Estimated by a model fitted to DFT

hexagonal WC(10-10)/tetragonal Hf3Si2(100) was studied in ML-predicted r2SCAN+rVV10, where its work of separation W_sep equals 4.33 J/m2. Within ML-predicted r2SCAN+rVV10, cubic Yb(111)/hexagonal Mg(0001) is found to have a work of separation W_sep of 1.44 J/m2. Within ML-predicted r2SCAN+rVV10, hexagonal Hf3Al3C5(0001)/tetragonal BaTiO3(110) (remark: this method failed a lab check: work of separation) is found to have a work of separation W_sep of 2.19 J/m2. Within ML-predicted r2SCAN+rVV10, cubic Au(100)/tetragonal Ni3P(100) is found to have a work of separation W_sep of 2.6 J/m2. orthorhombic TiSi(210)/tetragonal Mo2N(001) was studied in ML-predicted r2SCAN+rVV10, where its work of separation W_sep equals 2.98 J/m2. Pm-3m TmAu(110) on Fm-3m BaO(100) was studied in ML-predicted r2SCAN+rVV10 (remark: this method failed a lab check: work of separation), where its work of separation W_sep equals 1.03 J/m2. trigonal Ta2C(10-10)/hexagonal MoC(10-10) was studied in ML-predicted r2SCAN+rVV10, where its work of separation W_sep equals 6.17 J/m2. Within ML-predicted r2SCAN+rVV10, tetragonal RuO2(100)/orthorhombic SrSn(111) is found to have a work of separation W_sep of 2.09 J/m2. hexagonal ScB2(11-20)/tetragonal SrGa4(103) was studied in ML-predicted r2SCAN+rVV10, where its work of separation W_sep equals 2.31 J/m2. Within ML-predicted r2SCAN+rVV10, cubic HfC(100)/cubic V(100) is found to have a work of separation W_sep of 3.51 J/m2. I4/mmm MoSi2(101) on F-43m ZnS(110) was studied in ML-predicted r2SCAN+rVV10 (remark: this method failed a lab check: work of separation), where its work of separation W_sep equals 1.25 J/m2. Within ML-predicted r2SCAN+rVV10, trigonal Ag2BaS2(0001)/rhombohedral Bi2Te3(0001) is found to have a work of separation W_sep of 0.54 J/m2. Within ML-predicted r2SCAN+rVV10, a Nb(110) coating on wurtzite-type BeO(11−20) (remark: this method failed a lab check: a work of adhesion's change between two substrates) is found to have a work of separation W_sep of 1.32 J/m2. cubic PdGa(110)/orthorhombic Sb2S3(100) was studied in ML-predicted r2SCAN+rVV10 (remark: this method failed a lab check: work of separation), where its work of separation W_sep equals 0.9 J/m2. tetragonal Hf5Te4(110)/cubic Fe(110) was studied in ML-predicted r2SCAN+rVV10, where its work of separation W_sep equals 2.17 J/m2. Within ML-predicted r2SCAN+rVV10, I4/mcm Mo5Ge3(101) on P4/mbm YB4(110) is found to have a work of separation W_sep of 3.3 J/m2. Within ML-predicted r2SCAN+rVV10, cubic SrTiO3(110)/cubic SrN2O6(110) is found to have a work of separation W_sep of 0.68 J/m2. tetragonal FeNi(101)/orthorhombic Rb2PtS2(011) was studied in ML-predicted r2SCAN+rVV10 (remark: this method failed a lab check: work of separation), where its work of separation W_sep equals 0.92 J/m2. Within ML-predicted r2SCAN+rVV10, cubic ScAl3(110)/tetragonal Mo5Si3(110) is found to have a work of separation W_sep of 3.24 J/m2. tetragonal Pt2Si(100)/cubic Ir2P(100) was studied in ML-predicted r2SCAN+rVV10, where its work of separation W_sep equals 4.24 J/m2. Within ML-predicted r2SCAN+rVV10, Pna21 CdP2(110) on Pnna BiTaO4(010) is found to have a work of separation W_sep of 0.77 J/m2. cubic Pt(111)/hexagonal TaB2(10-12) was studied in ML-predicted r2SCAN+rVV10, where its work of separation W_sep equals 4.74 J/m2. TaN(10-11) [P-6m2]/cubic SnTe(111) was studied in ML-predicted r2SCAN+rVV10 (remark: this method failed a lab check: work of separation), where its work of separation W_sep equals 2.5 J/m2. Fd-3m Bi2Ru2O7(111) on Fm-3m MgS(100) was studied in ML-predicted r2SCAN+rVV10 (remark: this method failed a lab check: work of separation), where its work of separation W_sep equals 0.89 J/m2. Within ML-predicted r2SCAN+rVV10, cubic Pd16S7(110)/cubic NdCd(110) is found to have a work of separation W_sep of 3.34 J/m2. Within ML-predicted r2SCAN+rVV10, orthorhombic BaBr2(001)/rhombohedral Bi2Te2S(0001) is found to have a work of separation W_sep of 0.25 J/m2. tetragonal TaO2(110)/hexagonal Sr(10-10) was studied in ML-predicted r2SCAN+rVV10, where its work of separation W_sep equals 1.88 J/m2. Within ML-predicted r2SCAN+rVV10, Im-3m Mo(110) on R-3c Ni3C(10-14) is found to have a work of separation W_sep of 4.93 J/m2. Within ML-predicted r2SCAN+rVV10, I4/mmm NbGa3(001) on Fm-3m NaCl(110) (remark: this method failed a lab check: work of separation) is found to have a work of separation W_sep of 0.61 J/m2. Within ML-predicted r2SCAN+rVV10, monoclinic Ni5Ge3(100)/cubic Sc3InN(110) is found to have a work of separation W_sep of 3 J/m2. Within ML-predicted r2SCAN+rVV10, rhombohedral LaAlO3(11-20)/orthorhombic YScO3(100) is found to have a work of separation W_sep of 3.42 J/m2. P-31c Ti3O(0001) on I41/amd Sn(101) was studied in ML-predicted r2SCAN+rVV10, where its work of separation W_sep equals 3.02 J/m2.